# ML estimates for real and hypothetical materials (not first-principles results)

compound; symmetry; case; functional; heat-capacity-weighted phonon–phonon linewidth in per cent of frequency
monoclinic Zn3GaN3; P21/c; for T = 300 K; ML-DFT (r2SCAN); 4.1
triclinic Sb2OSe2; P-1; for T = 300 K; ML-r2SCAN+rVV10; 2.9
CaBiZnVO6; Pnma; at 300 K; ML-DFT (r2SCAN); 4.2
tetragonal BeCdZn2S4; I-42m; for T = 300 K; ML-DFT (r2SCAN); 1.1
monoclinic CuCaV2O7; C2; for T = 300 K; ML-DFT (r2SCAN); 5.1
orthorhombic CaH2; Pnma; for T = 300 K; ML-DFT (r2SCAN); 1.9
triclinic Zn3In2GaAg3Te9; P1; for T = 300 K; ML-r2SCAN+rVV10; 2.5
rhombohedral Ca6RuMn(BO3)6; R-3; for T = 300 K; ML-r2SCAN+U; 3.0
rhombohedral Ba2CaB6Se12; R-3c; for T = 300 K; ML-DFT (r2SCAN); 5.2
BaSrP2O7; C2/m; at 300 K; ML-DFT (r2SCAN); 4.2
Ca3Al2N4; C2/m; at 300 K; ML-DFT (r2SCAN); 1.4
orthorhombic BaNiKO4; Imma; for T = 300 K; ML-r2SCAN+U; 5.0
hexagonal CaSrMn2O6; P63/mmc; for T = 300 K; ML-r2SCAN+U; 3.0
tetragonal ordered CaTe0.75S0.25; P-4m2; for T = 300 K; ML-r2SCAN+rVV10; 1.7
cubic SrCaRuH6; F-43m; for T = 300 K; ML-r2SCAN+rVV10; 1.8
Cs3Sc2Cl9; P21; at 300 K; ML-r2SCAN+rVV10; 5.5